Estimated by a model fitted to DFT

With ML-r²SCAN+rVV10, we obtain for CrO2 (101) on top of TiTc (111) a work of separation W_sep of 4.5 J/m^2.

Calculations on Cmc21 HfGeTe4(010) on Pa-3 MgTe2(110) with ML-r²SCAN+rVV10 yield a work of separation W_sep of 0.2 J/m^2.

Calculations on R-3m LiPb(10-11) on I-42d ZnGeAs2(110) with ML-r²SCAN+rVV10 (remark: this method failed a lab check: work of separation) yield a work of separation W_sep of 1.2 J/m^2.

With ML-r²SCAN+rVV10, we obtain for UO3 (100) on top of SrSnO3 (010) a work of separation W_sep of 1.3 J/m^2.

With ML-r²SCAN+rVV10, we obtain for VTc (110) on top of Sb (0001) a work of separation W_sep of 1.9 J/m^2.

With ML-r²SCAN+rVV10, we obtain for C2/m BaBiO3(010) on F-43m BN(110) a work of separation W_sep of 2 J/m^2.

With ML-r²SCAN+rVV10, we obtain for PrMg (100) on top of Re (0001) a work of separation W_sep of 3.2 J/m^2.

With ML-r²SCAN+rVV10, we obtain for ScAl3 (111) on top of Ag2SO4 (001) (remark: this method failed a lab check: work of separation) a work of separation W_sep of 1.9 J/m^2.

Calculations on Ni (100) on top of TiSi (210) with ML-r²SCAN+rVV10 yield a work of separation W_sep of 4.6 J/m^2.

With ML-r²SCAN+rVV10, we obtain for RhSi (111) on top of trigonal La2O3 (0001) (remark: this method failed a lab check: work of separation) a work of separation W_sep of 1.7 J/m^2.

With ML-r²SCAN+rVV10, we obtain for Nb3Si2 (110) on top of Pd (111) a work of separation W_sep of 5 J/m^2.

With ML-r²SCAN+rVV10, we obtain for K (110) on an orthorhombic perovskite-structured LaGaO3 (100) substrate (remark: this method failed a lab check: a work of adhesion's change between two substrates) a work of separation W_sep of 0.8 J/m^2.

With ML-r²SCAN+rVV10, we obtain for P4/mbm Hf3Si2(110) on P-4m2 AlInAs2(100) [zincblende (110)] (remark: this method failed a lab check: work of separation) a work of separation W_sep of 2.6 J/m^2.

Calculations on V3B2 (201) on top of TlInTe2 (110) with ML-r²SCAN+rVV10 (remark: this method failed a lab check: work of separation) yield a work of separation W_sep of 2 J/m^2.

With ML-r²SCAN+rVV10, we obtain for ScAs (100) on top of V2AlC (0001) a work of separation W_sep of 3 J/m^2.

With ML-r²SCAN+rVV10, we obtain for I4/mmm Ca4Sb2O(001) on Fm-3m RbI(100) a work of separation W_sep of 0.2 J/m^2.